Surrogate-model predictions

We ran ML-r2SCAN+rVV10 on the tetragonal Mo2N (100)/tetragonal ThOTe (001) interface (remark: this method failed a lab check: work of separation) and found that its work of separation is 1 J/m².